Properties predicted by machine learning for known or invented materials (not simulated directly)

amorphous Si₄₁B₇N₉H₄₃ (at.%, 1.991 g/cm3)
functional: ML-r2SCAN+rVV10
remark: a learned potential made the glass
E-modulus: 70 GPa

CaHg₂O₃(010) surface (Cmcm)
functional: ML-r²SCAN
surface energy per unit area: 0.3 J m⁻²

Ti₂Pd/CdZnTe₂ (001)
functional: ML-r2SCAN with HSE06 band edges
remark: this method failed a lab check
E_c − E_F at the interface: 0.6 eV

HgSn₄S₃(010) surface (P2/c)
functional: ML-r²SCAN
surface energy per unit area: 0.2 J m⁻²

Pd₇Al (I4/mmm)
functional: ML-r²SCAN
K_0: 183 GPa

Hf₃Lu–amorphous Al₂O₃ interface, with 2 interfacial O atoms per nm²
functional: ML-r²SCAN
remark: a learned potential made the glass
rigid work of separation: 3.7 J m⁻²

Ge/In₀.₂₅Ga₀.₇₅As₀.₇₅P₀.₂₅ heterojunction on a (110) Ge substrate
functional: ML-HSE06 + SOC
remark: this method failed a lab check
VBM of Ge relative to In₀.₂₅Ga₀.₇₅As₀.₇₅P₀.₂₅: 0.6 eV

Sr₂Be(OH)₆ (P2₁/c)
functional: ML-HSE
electronic contribution to the dielectric constant: 2.7

YTlGe2Sb2O12 (P-1)
functional: ML-r2SCAN+D4
remark: without LO-TO splitting
ω_max(Γ): 802 cm-1

MgBeSiO4 (Pc)
functional: ML-r²SCAN
CBM effective mass: 0.5 m0

amorphous Hf80Pb16Ti4 oxide
functional: ML-r2SCAN+rVV10
remark: a learned potential made the glass
density ρ: 9.0 g cm⁻³

largely disordered CuSi on amorphous ZrO2 with 4.5 O/nm² between them
functional: ML-r²SCAN
remark: a learned potential made the glass
rigid work of separation: 3.3 J m⁻²